Machine-learning estimates, not calculations

ML-estimated r²SCAN+rVV10 predicts that P63mc CdS(11-20) on Fm-3m Na2Se(110) has a work of separation of 0.46 J m-2.